At the ML-r2SCAN+U and HSE06 level, Sr2ZnTeO6 (I4/m) shows a total (electronic + ionic) dielectric constant of 16.7.
At the ML-r2SCAN+rVV10 level, O8W2Zr (C2/m) shows a total (electronic + ionic) dielectric constant of 14.8.
According to ML-DFT (r2SCAN), Ca2GeN4Si (Pmn2_1) has a total (electronic + ionic) dielectric constant of 11.3.
At the ML-r2SCAN+U and HSE06 level, Mo2O17VW3 (Immm) shows a total (electronic + ionic) dielectric constant of 45.8.
At the ML-r2SCAN+U and HSE06 level, CaCoLa2O6 (R-3) shows a total (electronic + ionic) dielectric constant of 24.1.
At the ML-DFT (r2SCAN) level, GeHf2O18SSn5 (P-3m1) shows a total (electronic + ionic) dielectric constant of 16.9.
At the ML-DFT (r2SCAN) level, BiO4SbSr (R3m) shows a total (electronic + ionic) dielectric constant of 12.5.
According to ML-DFT (r2SCAN), Y2Te2S (Cmcm) has a total (electronic + ionic) dielectric constant of 19.3.